## RbNa3Cl4O16 (space group P2_1, no. 4)
ML-r2SCAN results
electronic contribution to the dielectric constant from r2SCAN: 2.19

## Y36CrMo5O72 (space group P-1, no. 2)
ML-r2SCAN results
electronic contribution to the dielectric constant from r2SCAN: 4.67

## La3Ga5Co2Ge4O22 (space group P321, no. 150)
ML-r2SCAN results
optical dielectric constant: 3.85

## ordered Sn0.5Ge0.5O (space group Pmc2_1, no. 26)
ML-HSE06 results
optical dielectric constant: 6.40

## Ca3Be6Ga2Ge6O23 (space group P-1, no. 2)
ML-r2SCAN results
optical dielectric constant: 3.35

## SrNi2(AsO4)2 (space group P21/c)
ML-r2SCAN and HSE06 results
optical dielectric constant: 3.18

## CsNa2VO4 (space group I-42m, no. 121)
ML-HSE06 results
optical dielectric constant: 2.73

## La3AuO6 (space group P-1, no. 2)
ML-r2SCANh results
optical dielectric constant: 4.44

## AgTiVO5 (space group Cc)
ML-r2SCAN results
optical dielectric constant: 5.65

## Ta2O5 (space group C2/m, no. 12)
ML-r2SCAN results
electronic contribution to the dielectric constant from r2SCAN: 4.60

## RbK2IrH6 (space group Fm-3m, no. 225)
ML-HSE06 results
optical dielectric constant: 2.96

## ZnYb2O4 (space group Fd-3m, no. 227)
ML-r2SCAN results
electronic contribution to the dielectric constant from r2SCAN: 4.29

## Sr3Pb6Te2O7 (space group C2, no. 5)
ML-r2SCAN results
electronic contribution to the dielectric constant from r2SCAN: 6.89

## CaTe8Pb6Se2O27 (space group P3, no. 143)
ML-r2SCAN results
optical dielectric constant: 4.36

## Sn3WO6 (space group R3, no. 146)
ML-r2SCAN results
optical dielectric constant: 5.96

## K2LiSb3O9 (space group Pn-3, no. 201)
ML-r2SCAN results
electronic contribution to the dielectric constant from r2SCAN: 3.23

## CsTmS2 (space group R-3m, no. 166)
ML-r2SCAN and r2SCAN+rVV10 results
optical dielectric constant: 4.67

## Cd2WSeO8 (space group Cm, no. 8)
ML-r2SCAN results
optical dielectric constant: 3.91

## La4Si3Se3N6 (space group P-4m2, no. 115)
ML-r2SCAN results
electronic contribution to the dielectric constant from r2SCAN: 6.26

## Al(SCN)3 (space group P-31m)
ML-r2SCAN results
electronic contribution to the dielectric constant from r2SCAN: 3.50

## Ca2SiO4 (space group Pbcm, no. 57)
ML-HSE06 results
optical dielectric constant: 2.80

## Ra9Ag2Cd4O14 (space group C2/m, no. 12)
ML-r2SCAN results
electronic contribution to the dielectric constant from r2SCAN: 4.43

## K2SnGeO5 (space group P4/nmm, no. 129)
ML-HSE06 results
optical dielectric constant: 2.87

## SbAlO3 (space group P2_1/c, no. 14)
ML-r2SCAN results
electronic contribution to the dielectric constant from r2SCAN: 3.73

## KCdP (space group P6_3/mmc, no. 194)
ML-HSE06 results
optical dielectric constant: 7.41

## GeAsS (space group P-1, no. 2)
ML-HSE06 results
optical dielectric constant: 7.88

## ordered ZnSe0.8S0.2 (space group R3m, no. 160)
ML-r2SCAN results
optical dielectric constant: 6.15

## Ba3Fe2O6 (space group I4/mmm)
ML-PBEsol+U results
optical dielectric constant: 5.41

## Mn7Cd5O12 (space group P-3m1, no. 164)
ML-r2SCAN results
electronic contribution to the dielectric constant from r2SCAN: 5.82

## TlP3O8 (space group P-3)
ML-r2SCAN results
electronic contribution to the dielectric constant from r2SCAN: 2.79

## NaZnZr2F11 (space group C2/m, no. 12)
ML-HSE06 results
optical dielectric constant: 2.12

## Tl4TiSnO6 (space group P2_1/m, no. 11)
ML-r2SCAN+U and HSE06 results
optical dielectric constant: 5.70